A fitted model's guesses for known or invented materials (not simulated directly)

[ML-r2SCAN with HSE06's shift] W–Ge–Te glass (17 at.% W, 42 at.% Ge and 41 at.% Te) (remark: a learned potential made the glass; this method failed a lab check): estimated Tauc bandgap Eg = 0.82 eV
[ML-r2SCAN with HSE06's shift] Si-Ba-Zr-B-O-N glass (cation ratio Si:Ba:Zr:B = 73:13:9:5, N/(N+O) = 0.39) (remark: a learned potential made the glass; this method failed a lab check): estimated Tauc bandgap Eg = 4.10 eV
[ML-r2SCAN with HSE06's shift] SiZrGaAlOx glass (Si:Zr:Ga:Al = 67:17:10:6) (remark: a learned potential made the glass; this method failed a lab check): estimated Tauc bandgap Eg = 5.88 eV
[ML-r2SCAN with HSE06's shift] As–Sb–Te–Se glass (46 at.% As, 15 at.% Sb, 29 at.% Te and 10 at.% Se) (remark: a learned potential made the glass; this method failed a lab check): estimated Tauc bandgap Eg = 0.70 eV